Estimated by a model fitted to DFT

We ran surrogate r2SCAN+rVV10 on lead sulfide (110)/beryllium oxide (11-20) and found that its work of separation per unit area is 0.4 J/m^2.
When zinc (0001) deposited on molybdenum monoboride (112) (α-MoB type) is calculated with surrogate r2SCAN+rVV10 (remark: this method has passed no lab check, and failed one on pairs that react), the interface separation energy is 2.4 J/m^2.
When cobalt digermanide (110)/copper gallium diselenide (110) is calculated with surrogate r2SCAN+rVV10 (remark: this method failed a lab check: work of separation), the work of separation per unit area is 1.1 J/m^2.
We ran surrogate r2SCAN+rVV10 on platinum(II) sulfide (101)/tin dioxide (100) and found that its work of separation per unit area is 0.8 J/m^2.
We ran surrogate r2SCAN+rVV10 on MgAg (110)/Ti$_{6}$Ge$_{5}$ (011) and found that its work of separation per unit area is 1.9 J/m^2.
When ThNiSn (110)/ZrGeTe$_{4}$ (010) is calculated with surrogate r2SCAN+rVV10, the work of separation per unit area is 1.2 J/m^2.
When LaRh (001)/ruthenium disulfide (100) is calculated with surrogate r2SCAN+rVV10 (remark: this method failed a lab check: work of separation), the work of separation per unit area is 2.1 J/m^2.
We ran surrogate r2SCAN+rVV10 on LuRh$_{2}$ (100)/lutetium titanate (100) (remark: this method failed a lab check: work of separation) and found that its work of separation per unit area is 2.7 J/m^2.
We ran surrogate r2SCAN+rVV10 on P63/mcm Ti5Si3(10-10) on Cmcm ScGe(111) and found that its work of separation per unit area is 2.8 J/m^2.
When platinum (110)/strontium indate (100) is calculated with surrogate r2SCAN+rVV10 (remark: this method failed a lab check: work of separation), the work of separation per unit area is 2.1 J/m^2.
We ran surrogate r2SCAN+rVV10 on Pm-3n Cr3Si(110) on Im-3m Ta(100) and found that its work of separation per unit area is 5.2 J/m^2.
We ran surrogate r2SCAN+rVV10 on W(110) on BeO(11−20) (wurtzite structure) (remark: this method failed a lab check: a work of adhesion's change between two substrates) and found that its interface separation energy is 1.4 J/m^2.
When α-W (110)/hafnium disulfide (0001) is calculated with surrogate r2SCAN+rVV10 (remark: this method failed a lab check: work of separation), the work of separation per unit area is 1.4 J/m^2.
When Immm Na2PtO2(011) on I-4 InPS4(100) is calculated with surrogate r2SCAN+rVV10, the work of separation per unit area is 0.4 J/m^2.
We ran surrogate r2SCAN+rVV10 on lithium (111)/tantalum diboride (0001) and found that its work of separation per unit area is 3.6 J/m^2.
When BaPd (111)/cobalt disilicide (111) is calculated with surrogate r2SCAN+rVV10, the work of separation per unit area is 1.9 J/m^2.
We ran surrogate r2SCAN+rVV10 on pentatitanium trisilicide (10-11)/Pt$_{2}$Ge$_{3}$ (100) and found that its work of separation per unit area is 3.8 J/m^2.
When Pm-3m BaSnO3(110) on Fm-3m RbI(110) is calculated with surrogate r2SCAN+rVV10, the work of separation per unit area is 0.6 J/m^2.
When platinum tetrafluoride (100)/lanthanum gallate (110) is calculated with surrogate r2SCAN+rVV10, the work of separation per unit area is 2.4 J/m^2.
When Pm-3m ScRh3(100) on Im-3m Ta(110) is calculated with surrogate r2SCAN+rVV10, the work of separation per unit area is 6.3 J/m^2.
We ran surrogate r2SCAN+rVV10 on TmTl (111)/CaIn$_{2}$P$_{2}$ (0001) (remark: this method failed a lab check: work of separation) and found that its work of separation per unit area is 1.9 J/m^2.
When strontium orthotitanate (001)/Ga$_{2}$AsP (100) [zincblende (110)] is calculated with surrogate r2SCAN+rVV10, the work of separation per unit area is 0.9 J/m^2.
We ran surrogate r2SCAN+rVV10 on Ti$_{2}$AlN (0001)/LaZn (100) and found that its work of separation per unit area is 3.5 J/m^2.
When potassium (110) deposited on osmium diboride (110) (ruthenium diboride type) is calculated with surrogate r2SCAN+rVV10 (remark: this method has passed no lab check, and failed one on pairs that react), the interface separation energy is 1.4 J/m^2.
When P6/mmm AlB2(0001) on C2/m Ga4GeO8(20-1) is calculated with surrogate r2SCAN+rVV10 (remark: this method failed a lab check: work of separation), the work of separation per unit area is 1 J/m^2.
When trimolybdenum silicide (100)/YAg (110) is calculated with surrogate r2SCAN+rVV10, the work of separation per unit area is 3 J/m^2.
We ran surrogate r2SCAN+rVV10 on nickel (001) deposited on Ca-terminated calcium stannate (010) (orthorhombic perovskite type) (remark: this method failed a lab check: a work of adhesion's change between two substrates) and found that its interface separation energy is 1.4 J/m^2.
When I4/m Ti4O5(001) on I4/mmm Sr4P2O(001) is calculated with surrogate r2SCAN+rVV10 (remark: this method failed a lab check: work of separation), the work of separation per unit area is 1.4 J/m^2.
We ran surrogate r2SCAN+rVV10 on β-W (110)/barium hexafluorostannate (01-12) (remark: this method failed a lab check: work of separation) and found that its work of separation per unit area is 2.4 J/m^2.
We ran surrogate r2SCAN+rVV10 on Pm-3n V3Sb(100) on Fm-3m TbN(100) (remark: this method failed a lab check: work of separation) and found that its work of separation per unit area is 2.9 J/m^2.
We ran surrogate r2SCAN+rVV10 on aluminum diboride (10-12)/Mn$_{5}$Ge$_{3}$ (10-10) and found that its work of separation per unit area is 2.4 J/m^2.
We ran surrogate r2SCAN+rVV10 on ruthenium aluminide (110) deposited on iridium oxide (100) (rutile type) (remark: this method has passed no lab check, and failed one on pairs that react) and found that its interface separation energy is 3.6 J/m^2.